Surrogate-model predictions (not first-principles results).

We ran ML-r2SCAN+U on a neutral missing O atom in ordered Ba0.4Ca0.6O [#12] (at the O-rich extreme) and found that its E_f is 6.42 eV. When AgSbGeSe3 [#156] is calculated with ML-r2SCAN+rVV10, the shear modulus is 20.4 GPa. When Pd6Au5Ge [#71] is calculated with ML-DFT-r2SCAN, the plasma energy ħω_p is 5.04 eV. We ran ML-r2SCAN+rVV10 with HSE06 band edges on single-layer MoSe2 contacted by Ni(111) (remark: this method failed a lab check) and found that its electron Schottky barrier is 0.82 eV. We ran ML-HSE06 + SOC on AlAs/GaAs0.9375Sb0.0625 on GaAs(001) (remark: this method failed a lab check) and found that its E_v(first layer) - E_v(second layer) is -0.71 eV. When the (010) surface plane of CrB-type ThRu is calculated with ML-DFT-r2SCAN, the workfunction is 3.00 eV. When Ag2FeSiS4 [Pc] (at 300 K) is calculated with ML-DFT-r2SCAN, the phonon thermal conductivity of the isotopically pure crystal is 0.65 W/m·K. We ran ML-DFT-r2SCAN on NaAgGa2Se4 [Cm] and found that its conduction-band effective mass is 0.164 m_0. We ran ML-HSE06 + SOC on the Zn0.4375Cd0.5625Se0.625Te0.375/Al0.0625In0.9375As heterojunction (substrate: ZnTe(001)) (remark: this method failed a lab check) and found that its E_v(first layer) - E_v(second layer) is -0.37 eV. We ran ML-DFT-HSE06 on As substituting for S in Li4P2S6 [#164] (remark: further charges may be stable) and found that its charge-state transition level (+/0) referenced to the VBM is 1.30 eV. When InAs0.5P0.5/In0.875Ga0.125As on GaAs(001) is calculated with ML-HSE06 + SOC (remark: this method failed a lab check), the E_c(second layer) - E_c(first layer) is -0.20 eV. When the Ca0.5Pb0.5Zr0.5Hf0.5O3/CaTi0.75Hf0.25O3 heterojunction (substrate: Ba0.5Ca0.5HfO3(001)) is calculated with an ML model of a dielectric-dependent hybrid + SOC (remark: this method failed a lab check), the E_v(first layer) - E_v(second layer) is 0.83 eV. When Ta2Nb6Al2Cu2B17 [P-3m1] is calculated with ML-DFT-r2SCAN, the estimated band gap is 0.00 eV. We ran ML-r2SCAN+rVV10 on single-layer α-In2Se3 (tetrahedral In down) contacted by graphite and found that its unrelaxed W_sep is 0.27 J m-2. When GeAsSbSe glass (atomic ratio Ge:As:Sb:Se = 25:23:9:43) is calculated with ML-r2SCAN+D3 (remark: a learned potential made the glass), the estimated band gap excluding tail states is 1.41 eV. We ran ML-r2SCAN+rVV10 on K2PdCl6(110) on a ZnCN2(110) substrate (remark: this method failed a lab check) and found that its work of separation is 0.33 J m-2. We ran ML-r2SCAN+rVV10 with HSE06 band edges on Fm-3m ZrC(100) on Cmc21 Bi2SiO5(100) (remark: this method failed a lab check) and found that its electron Schottky barrier is 1.29 eV. We ran ML-r2SCAN+rVV10 on Hf16Zr9Ti8.3O66.7 glass (remark: a learned potential made the glass) and found that its modulus of elasticity in tension is 140 GPa. We ran ML-DFT-r2SCAN on Mg–Si–Ta–O–N glass (18.2 at.% Mg, 17.8 at.% Si, 5.4 at.% Ta, 41 at.% O and 17.6 at.% N) (remark: a learned potential made the glass) and found that its formation energy E_f is -2.33 eV atom⁻¹. We ran ML-r2SCAN+U on FePtInO5 [#1] (remark: without LO-TO splitting) and found that its ω_max(Γ) is 696 1/cm. When Zn migration by the vacancy mechanism in Mg6CdZnO8 [P4/mmm] (charge: 2, path: the easiest) is calculated with ML-HSE06 on a learned potential's paths, the activation energy for migration is 1.63 eV. When the (110) surface plane of CdNb2Se6 [#60] is calculated with ML-DFT-r2SCAN, the surface energy is 0.24 J m-2. We ran ML-DFT-r2SCAN on the Li/4H-SiC(0001) interface and found that its interfacial energy γ is 1.21 J m-2. When crystalline WC on top of SiO2 is calculated with ML-DFT-r2SCAN (remark: a learned potential made the glass), the rigid work of separation is 0.63 J m-2.